Rough figures, taken from calculations and perturbed at random.

In this work, the segregation energy relative to the bulk for B_Si at the a-Ti0.50Si0.50/Si contact (plane 5, site 2, 4 Si neighbours, sample 10) at the approximate r2SCAN (Ansatz, on VASP's structure) level is about -0.28 eV.
System: As for Si in plane 2 (site 2, with 4 Si as neighbours) at a contact of amorphous Mo0.33Si0.67 on Si, sample 1; functional: approximate HSE06+SOC; segregation energy relative to the bulk: -0.65 eV.
Evaluating the segregation energy relative to the bulk for In for Si in plane 5 (site 1, with 4 Si as neighbours) at a contact of amorphous Ti0.50Si0.50 on Si, sample 3 with approximate r2SCAN (VASP, relaxed, spin orbit: False) gives -0.5 eV.
In approximate HSE06+SOC, the segregation energy relative to the bulk associated with substitutional Sb on Si site 1 (3 Ti and 2 Si neighbors) in the film of the amorphous Ti0.50Si0.50/Si contact (sample 7) is about -1.41 eV.
Property: segregation energy relative to the bulk; system: Se_Si at the a-Ti0.50Si0.50/Si contact (plane 2, site 1, 4 Si neighbours, sample 1); approximate r2SCAN (Ansatz, unrelaxed) value: about -1.00 eV.
When Se_Si at the a-Ti0.33Si0.67/Si contact (plane 2, site 3, 4 Si neighbours, sample 1) is treated with approximate r2SCAN (VASP, relaxed), the segregation energy relative to the bulk is about -1.92 eV.
The approximate r2SCAN (Ansatz, unrelaxed, k points: 3) prediction for the segregation energy relative to the bulk of B_Si at the a-Ni0.50Si0.50/Si contact (plane 1, site 1, 4 Si neighbours, sample 3) is -0.2 eV.
At the approximate r2SCAN (VASP, unrelaxed, k points: 4, spin orbit: False) level, the segregation energy relative to the bulk for Sn_Si at the a-Ti0.50Si0.50/Si contact (plane 3, site 1, 4 Si neighbours, sample 7) is about -0.1 eV.
The approximate r2SCAN (VASP, relaxed) number for the segregation energy relative to the bulk of Se_Si at the a-Ti0.33Si0.67/Si contact (plane 2, site 3, 4 Si neighbours, sample 1) is about -1.9 eV.
Density functional theory with approximate HSE06+SOC puts the segregation energy relative to the bulk for substitutional Al on Ge site 3 of plane 5, with 1 Ge and 3 Si nearest neighbors, in sample 4 of an amorphous Ti0.50(Si,Ge)0.50 contact to Si0.5Ge0.5 at -0.4 eV.
If you need the segregation energy relative to the bulk for Ga for Si in plane 3 (site 1, with 4 Si as neighbours) at a contact of amorphous Zr0.50Si0.50 on Si, sample 3, approximate HSE06 (VASP, unrelaxed) gives -0.62 eV.
Approximate r2SCAN (VASP, relaxed) | substitutional Se on Si site 1 (6 Ti and 2 Si neighbors) in the film of the amorphous Ti0.50Si0.50/Si contact (sample 11) | segregation energy relative to the bulk | -1.6 eV
Question: For Sb_Si at the a-Ti0.62(Si,Ge)0.38/Si0.5Ge0.5 contact (sample 2, plane 2, site 3, neighbors: 1 Ti, 2 Ge, 2 Si), what is the segregation energy relative to the bulk in approximate HSE06+SOC? Answer: about -1.55 eV.
At the approximate HSE06+SOC level, the segregation energy relative to the bulk for Sb for Si in the film (site 1, with 2 Ti and 3 Si as neighbours) at a contact of amorphous Ti0.33Si0.67 on Si, sample 2 is about -1.18 eV.
According to approximate r2SCAN (VASP, relaxed), the segregation energy relative to the bulk for substitutional Se on Si site 12 (5 Ti and 3 Si neighbors) in the film of the amorphous Ti0.50Si0.50/Si contact (sample 24) equals -0.89 eV.
Checked the approximate r2SCAN (Ansatz, unrelaxed) segregation energy relative to the bulk for Si-site B at the junction of amorphous Ti0.50Si0.50 with Si (sample no. 7, layer 2, site no. 4, local environment: 1 Ti, 4 Si) and got -0.16 eV.
